formula  symmetry  system  functional  remark  result
Ca<sub>62</sub>P<sub>20</sub>B<sub>18</sub> amorphous alloy  -  -  ML-r2SCAN  a learned potential made the glass  formation energy per atom (E<sub>form</sub>) -0.5 eV/atom
ErSiO3  Pnma  -  ML-r2SCAN+U  without LO-TO splitting  top zone-centre optical mode 880 cm-1
amorphous P91Zn9 oxide  -  -  ML-r2SCAN with HSE06's shift  a learned potential made the glass; this method failed a lab check  estimated Tauc gap 6.9 eV
Hg in hcp Co at 550 K  -  -  ML-r2SCAN  -  free energy of solute segregation to grain boundaries -0.6 eV
Ca<sub>4</sub>Ti<sub>5</sub>Te<sub>3</sub>O<sub>24</sub>  C2  -  ML-r2SCAN  -  hole effective mass m<sub>p</sub>* 9 m0
Pnma BaCO<sub>3</sub>(001) on top of P-3m1 ZrS<sub>2</sub>(0001)  -  -  ML-r2SCAN+rVV10 with HSE06 band edges  -  valence band offset E<sub>v</sub>(BaCO<sub>3</sub>) − E<sub>v</sub>(ZrS<sub>2</sub>) 0.5 eV
CsGe<sub>8</sub>H  P2<sub>1</sub>/m  -  ML-r2SCAN  -  estimated bandgap 0.5 eV
Ca<sub>2</sub>TiSnSi<sub>2</sub>O<sub>10</sub>  P-1  lithium on the calcium site (Li<sub>Ca</sub>), optimal growth conditions for forming the defect  ML-r2SCAN with HSE06 band edges  further charges may be stable  formation energy (E<sub>F</sub> = E<sub>g</sub>/2) 0.7 eV
K4AsS3  R-3m  (10-17) surface  ML-r2SCAN+rVV10  -  ionization potential 2.5 eV
EuRhIn<sub>2</sub>  Cmcm  (010)-oriented surface  ML-r2SCAN  -  E<sub>surf</sub> 0.8 J/m^2
ScZr<sub>2</sub>Ni<sub>4</sub>Si<sub>4</sub>  Immm  (100)-oriented surface  ML-r2SCAN  -  E<sub>surf</sub> 2.3 J/m^2
amorphous La65Ga23Bi12 oxide  -  -  ML-r2SCAN+rVV10  a learned potential made the glass  mass per unit volume 6.3 g/cm³